Estimates, from a fitted model

# ML-estimated heat of formation [eV/atom]; ML-estimated average volume per atom [Å³]
Cs₂NiPtBr₆: -1.17 31.1
As₂Ag₅: 0.02 18.01
Nb5Mg3: 0.05 19.01
SiW₃: -0.13 14.74
IrPd: 0.07 14.26
In₁₂Mo: -0.02 24.9
Hf₃Hg₂O₈: -2.78 13.37
Sc₂Rh: -0.73 19.59
Rb₂TeO₄: -1.64 19.49
Cu11O3: -0.30 12.11
Ca₀.₉₅Sr₀.₀₅FeSi₂O₆: -2.96 11.30
CuGa₃: -0.09 16.58
Nb₀.₉₃Ta₀.₀₇S₂: -1.20 19.50
Li₂Mg₂Se₂O₉: -1.90 11.49
Ir₂B: -0.13 11.82
SrCe₀.₉₆Y₀.₀₄O₂.₉₇₅: -3.53 15.68
Ho₃H₄: -0.67 14.07
RhBr₃: -0.59 25.5
Eu₄P₂O: -1.87 25.4
NaSr2Mg3H11: -0.39 11.88
VMo₇: -0.07 15.26
Cs2LiGdCl6: -2.48 29.2
Fe₇Pd: -0.01 12.59
Cd2SnGe2WO10: -1.82 13.28